Estimates for ideal, clean interfaces

P63/mmc Er(10-11) on Fm-3m CaF2(111) by ML-estimated r²SCAN+rVV10 (remark: this method failed a lab check: work of separation) → interfacial work of separation 0.89 J/m2
Fd-3m Ti<sub>2</sub>C(100)/Pm-3m ThRh<sub>3</sub>(100) interface by ML-estimated r²SCAN+rVV10 → interfacial work of separation 5.77 J/m2